Q: What does ML-r2SCAN+rVV10 give for non-crystalline Ga12Ge4As49Se35 (remark: a learned potential made the glass)?
A: The formation energy is -0.13 eV atom⁻¹.

Task: estimate the ML-r2SCAN result for a-Co61Y16Fe11B12 (remark: a learned potential made the glass).
Answer: formation energy -0.02 eV atom⁻¹

Q: What does ML-r2SCAN give for non-crystalline Al56Ti2B42 (remark: a learned potential made the glass)?
A: The formation energy is -0.02 eV atom⁻¹.

Q: What does ML-r2SCAN+rVV10 give for amorphous Sn69W17In14 oxide (remark: a learned potential made the glass)?
A: The formation energy is -1.83 eV atom⁻¹.

Task: estimate the ML-r2SCAN+rVV10 result for non-crystalline 51WO3·49TiO2 (remark: a learned potential made the glass).
Answer: formation energy -2.67 eV atom⁻¹

Q: What does ML-r2SCAN+rVV10 give for non-crystalline 40.6Ga2O3·31.2ZnO·15.6In2O3·12.5SnO2 (remark: a learned potential made the glass)?
A: The formation energy is -1.86 eV atom⁻¹.

Task: estimate the ML-r2SCAN+rVV10 result for non-crystalline Si21P37C36N6 (2.921 g/cm3) (remark: a learned potential made the glass).
Answer: formation energy 0.06 eV atom⁻¹

Q: What does ML-r2SCAN+rVV10 give for amorphous Hf56La19Y16Si9 oxide (remark: a learned potential made the glass)?
A: The formation energy is -3.71 eV atom⁻¹.